Estimates, from a fitted model

Columns: ML-estimated work function [electron volts]; ML-estimated heat conductivity [W/(cm K)]
K₄CoO₃ (potassium cobalt oxide): 2.72, 0.018
Cr₃P₄Ti₁₄: 3.88, 0.077
intermetallic Y₀.₉₄Au₀.₀₆: 3.20, 0.040
TlBi₀.₅₉Sb₀.₄₁Se₂: 4.86, 0.0062
Cs₂AgBi₀.₀₇Sb₀.₉₃Br₆: 4.99, 0.0038
K₃GaS₃ (potassium gallium sulfide): 3.73, 0.013
AgBiS₀.₇Se₁.₃: 5.71, 0.0035
La0.45Ca0.55B6: 2.77, 0.37